Ag3Rh on amorphous Al2O3 by ML-r2SCAN meta-GGA (remark: a learned potential made the glass) -> work of adhesion W_ad for rigid separation 0.60 J m-2
In2BiTe3 (indium bismuth telluride) (space group P-4m2), (112) surface by ML-r2SCAN+rVV10 -> work function 4.37 eV
O3SiTa(0001) surface (space group R-3) by ML-r2SCAN meta-GGA -> r²SCAN adsorption energy of C 3.39 eV
amorphous Co85Y9Ta6 by ML-r2SCAN meta-GGA (remark: a learned potential made the glass) -> density (d) 8.89 g cm⁻³
CaHKO4Si(001) surface (space group P21) by ML-r2SCAN meta-GGA -> surface energy per unit area 0.57 J m-2
Ag8Pd14Pt2Sc7Zn (space group Pm) by ML-r2SCAN meta-GGA -> predicted bandgap energy 0.00 eV
Sr3In2Si2 (strontium indium silicide) (space group Immm) by ML-r2SCAN meta-GGA -> predicted bandgap energy 0.00 eV
CaNi2O4 (calcium nickel oxide) (space group P2), at 300 K by ML-r2SCAN+U -> lattice thermal conductivity κ_pure of isotopically pure material 8.4 W/(m K)
Mg-Mo-Rh compound Mg3MoRh2 (space group P4/mmm) by ML-r2SCAN meta-GGA -> heat of formation -0.22 eV atom⁻¹
non-crystalline Ga0.83Ge0.17 by ML-r2SCAN with HSE06's shift (remark: a learned potential made the glass; this method failed a lab check) -> predicted Tauc optical gap 0.91 eV
magnesium antimonide (space group P-3m1), Ni on the Mg site by ML-HSE06 hybrid DFT (remark: further charges may be stable) -> (+1/0) level relative to the valence band maximum 0.01 eV
KTa0.5Nb0.5O3/Ba0.5Sr0.5Zr0.75Sn0.25O3 on BaTiO3(001) by an ML model of a dielectric-dependent hybrid+SOC (remark: this method failed a lab check) -> conduction band offset ΔE_c (positive if lower in KTa0.5Nb0.5O3) 2.47 eV
BeAl2Cu3Ir3 (space group P321) by ML-r2SCAN meta-GGA -> heat of formation -0.46 eV atom⁻¹
CaO5Te2(20-1) surface (space group P2), from the bulk band edges by ML-HSE06 hybrid DFT -> ionization potential (IP) 6.79 eV
lithium magnesium orthosilicate (space group Pmn21) by ML-HSE06 hybrid DFT -> predicted bandgap energy 6.88 eV
Ta10NbMo8W2 (space group R3) by ML-r2SCAN meta-GGA -> plasma frequency 6.35 eV
junction between PbTiO3 and BaHf0.75Ti0.25O3, strained to SrTiO3 (001) by an ML model of a dielectric-dependent hybrid+SOC (remark: this method failed a lab check) -> valence band offset ΔE_v (positive if lower in BaHf0.75Ti0.25O3) 1.36 eV
Pb5ZnO6 (space group C2/m) by ML-DD-r2SCANH with spin-orbit coupling -> predicted bandgap energy 2.59 eV
amorphous Al50Zr44Si6 oxide by ML-r2SCAN+rVV10 (remark: a learned potential made the glass) -> Young's modulus 140 GPa
LiCoPaSe3 (lithium cobalt protactinium selenide) (space group C2) by ML-r2SCAN meta-GGA -> heat of formation -1.19 eV atom⁻¹
tetragonal Mo2B(101) on a hexagonal BaNiO3(11-20) substrate by ML-r2SCAN+rVV10 with HSE06 band edges (remark: this method failed a lab check) -> electron injection barrier 0.44 eV
Cu-Sn-Bi-Pt compound CuSn2Bi12Pt3 (space group C2/m) by ML-r2SCAN+rVV10 -> heat of formation -0.08 eV atom⁻¹
Mo(100)/MoSe2 monolayer junction by ML-r2SCAN+rVV10 -> work of adhesion W_adh for rigid separation 2.01 J m-2
Cd3Fe on amorphous ZrO2 by ML-r2SCAN meta-GGA (remark: a learned potential made the glass) -> work of adhesion W_ad for rigid separation 0.55 J m-2